# Machine-learning estimates

Calculations on HfCrSn2 in Cmcm with ML-r2SCAN meta-GGA yield a predicted band gap of 0.00 eV. Calculations on bilayer GaBi2S4Br with ML-r²SCAN+rVV10 (remark: this method failed a lab check) yield a reversible work of separation per unit interface area of 0.354 J/m2. With ML-r2SCAN meta-GGA, we obtain for a neutral Cu vacancy in KCuNbO4 in Imma (Cu-rich) an E_f of 2.61 eV. With ML-r2SCAN meta-GGA, we obtain for a (111)-oriented cubic Ru₂TcSn surface in Fm3̄m an electron work function of 4.54 eV. With ML-DFT (PBEsol), we obtain for IrAl2Ge2 in C2/m a predicted band gap of 0.00 eV. With ML-r²SCAN+rVV10, we obtain for amorphous Ge₀.₂₉Sb₀.₄₈S₀.₂₃ (remark: a learned potential made the glass) a ρ of 5.15 g/cc. Calculations on triclinic K₃IrO₅ in P1 with ML-PBEsol+U yield an electronic contribution to the dielectric constant of 4.16. Calculations on TiN(001) on LaScO3(010) (orthorhombic perovskite structure) with ML-r²SCAN+rVV10 (remark: this method failed a lab check) yield an interfacial cleavage energy of 1.66 J/m2. With ML-r²SCAN and r²SCAN+rVV10, we obtain for orthorhombic Y₂TeS₂ in Immm an electronic contribution to the dielectric constant of 6.06. With ML-r2SCAN meta-GGA, we obtain for CaNiBr3 in Pnma a shear modulus G of 14.2 GPa. With ML-r²SCAN+rVV10, we obtain for amorphous Ta11P83Se6 (remark: a learned potential made the glass) a Young's modulus E of 49.7 GPa. With ML-HSE06 hybrid DFT, we obtain for rhombohedral Ga₇IBr₁₂ in R3̄ a predicted band gap of 3.42 eV. Calculations on amorphous Ta₀.₄₈Sn₀.₃₂Nb₀.₂O₂.₃₄ with ML-r2SCAN meta-GGA (remark: a learned potential made the glass) yield a zero-frequency dielectric constant of 17.1. Calculations on amorphous Si53Se47 with ML-r²SCAN+D3 (remark: a learned potential made the glass) yield a formation energy per atom (ΔEf) of -0.28 eV per atom. With ML-r2SCAN meta-GGA, we obtain for AcZr5ZnGeRh4 in P4/mmm a shear modulus G of 41.3 GPa. Calculations on a (100)-oriented orthorhombic PrPtGa surface in Pnma with ML-r2SCAN meta-GGA yield an electron work function of 2.47 eV.